Crystal, Symmetry, Functional, Result
Na₃Cr₂PuS₆, "C2/m, monoclinic", ML-hybrid DFT (HSE06), optical dielectric constant 5.98
InBr₃, "Pm, monoclinic", ML-r²SCAN+U+rVV10 and HSE06, optical dielectric constant 3.82
BaZr3N4O13, R-3c, ML-hybrid DFT (HSE06), optical dielectric constant 3.22
Sr₃YSb₃, "Pnma, orthorhombic", ML-DFT (r2SCAN), ε_elec from r2SCAN 9.2
SnSe, "P2₁3, cubic", ML-r²SCAN and r²SCAN+rVV10, optical dielectric constant 12.8
SrC₂, "Cmcm, orthorhombic", ML-DFT (r2SCAN), ε_elec from r2SCAN 4.01
K₆Na₃Ga₂BAs₆, "I4̄, tetragonal", ML-r²SCAN and r²SCAN+rVV10, optical dielectric constant 6.18
Sr₂Ga₂SiO₇, "P2₁, monoclinic", ML-DFT (r2SCAN), optical dielectric constant 3.01
RhBr3, C2/m, ML-hybrid DFT (HSE06), optical dielectric constant 5.43
Ba₃Ca₂Si₂P₆, "Pccm, orthorhombic", ML-hybrid DFT (HSE06), optical dielectric constant 7.53
As₂Te₂O₅(TeO₃)₂, "P2₁/c, monoclinic", ML-r²SCANh, optical dielectric constant 4.16
Ca3Ag4I10, C2/m, ML-DFT (r2SCAN), ε_elec from r2SCAN 4.05
TlHfF₄, "P2₁/c, monoclinic", ML-hybrid DFT (HSE06), optical dielectric constant 2.90
ordered BaIn₁.₅Ga₀.₅WO₇, "P1̄, triclinic", ML-DFT (r2SCAN), optical dielectric constant 4.07
ordered Zn₀.₂Cd₀.₈Se, "I4̄, tetragonal", ML-DFT (r2SCAN), optical dielectric constant 6.55
YAlTe₂, "P2₁/m, monoclinic", ML-DFT (r2SCAN), ε_elec from r2SCAN 17.0